{"compound": "Li solute in Au at 900 K", "method": "ML-r2SCAN meta-GGA", "grain boundary segregation free energy [eV]": -0.1}
{"compound": "orthorhombic ZrSi(010)/tetragonal BiOF(001) Schottky contact", "method": "ML-r2SCAN+rVV10 with HSE06 band edges", "remark": "this method failed a lab check", "barrier height ΦBn [eV]": 0.4}